Machine-learning estimates, not calculations

At the ML-estimated r²SCAN+rVV10 level, P63/mcm Ti5Si3(10-10) on P63/mmc Ti2GaN(0001) shows a W_sep of 4.7 J/m2.

At the ML-estimated r²SCAN+rVV10 level, titanium(0001) grown on actinium oxybromide (001) (remark: this method failed a lab check: work of separation) shows a W_sep of 0.6 J/m2.

At the ML-estimated r²SCAN+rVV10 level, copper(100) grown on lead selenide (111) (remark: this method failed a lab check: work of separation) shows a W_sep of 0.8 J/m2.

At the ML-estimated r²SCAN+rVV10 level, potassium(111) grown on KPrO2(0001) (remark: this method failed a lab check: work of separation) shows a W_sep of 0.3 J/m2.

At the ML-estimated r²SCAN+rVV10 level, Nb6C5(11-1) grown on Ti2AlC(0001) shows a W_sep of 4.1 J/m2.

According to ML-estimated r²SCAN+rVV10, silver(001)/molybdenum mononitride (10−11) (remark: this method has passed no lab check, and failed one on pairs that react) has a W_sep of 2.1 J/m2.

At the ML-estimated r²SCAN+rVV10 level, Pm-3m SmRh(111) on F-43m InP(111)B (remark: this method failed a lab check: work of separation) shows a W_sep of 2.8 J/m2.

At the ML-estimated r²SCAN+rVV10 level, LaCd(111) grown on ThIr5(0001) shows a W_sep of 5 J/m2.

At the ML-estimated r²SCAN+rVV10 level, Fm-3m Ag(111) on I4/mcm Ta2Ni(101) shows a W_sep of 3.1 J/m2.

At the ML-estimated r²SCAN+rVV10 level, yttrium diboride (10-11) grown on BaMg2Sb2(10-11) (remark: this method failed a lab check: work of separation) shows a W_sep of 1.1 J/m2.

According to ML-estimated r²SCAN+rVV10, V(110) on Mo-ended MoB2(0001) (rhombohedral MoB2 structure) (remark: this method has passed no lab check, and failed one on pairs that react) has a W_sep of 5.1 J/m2.

At the ML-estimated r²SCAN+rVV10 level, calcium hydride iodide (001) grown on scandium(III) telluride (001) shows a W_sep of 0.2 J/m2.

According to ML-estimated r²SCAN+rVV10, I4/mcm Ta2Ni(110) on R-3c Cr2O3(0001) (remark: this method failed a lab check: work of separation) has a W_sep of 4.5 J/m2.

At the ML-estimated r²SCAN+rVV10 level, R-3m SrCN2(01-12) on I-42d CuGaSe2(110) shows a W_sep of 0.9 J/m2.

At the ML-estimated r²SCAN+rVV10 level, silicon carbide (111)B (F-43m) grown on calcium iodide (0001) shows a W_sep of 0.3 J/m2.

At the ML-estimated r²SCAN+rVV10 level, dizirconium silicide (001) grown on platinum digermanide (110) shows a W_sep of 3.2 J/m2.

At the ML-estimated r²SCAN+rVV10 level, β-W(110) grown on Zr2Se(100) shows a W_sep of 2.8 J/m2.

At the ML-estimated r²SCAN+rVV10 level, calcium(111)/scandium disilicate (110) (remark: this method failed a lab check: a work of adhesion's change between two substrates) shows a W_sep of 1.1 J/m2.

At the ML-estimated r²SCAN+rVV10 level, lanthanum gallate (001) grown on aluminum arsenide (110) shows a W_sep of 2 J/m2.

According to ML-estimated r²SCAN+rVV10, Pm-3n V3Sb(110) on Pmmn Cu3Al(100) has a W_sep of 4 J/m2.

At the ML-estimated r²SCAN+rVV10 level, Tl(0001) on Sr2TiO4(001) (K2NiF4 structure) (remark: this method failed a lab check: a work of adhesion's change between two substrates) shows a W_sep of 0.5 J/m2.

At the ML-estimated r²SCAN+rVV10 level, VNi3(112) grown on scandium monogermanide (010) shows a W_sep of 3.1 J/m2.

At the ML-estimated r²SCAN+rVV10 level, scandium oxysulfide (0001) grown on rhombohedral germanium telluride (11-20) shows a W_sep of 0.3 J/m2.

According to ML-estimated r²SCAN+rVV10, Cu(111) on TaC(001) (rock salt structure) (remark: this method has passed no lab check, and failed one on pairs that react) has a W_sep of 2.5 J/m2.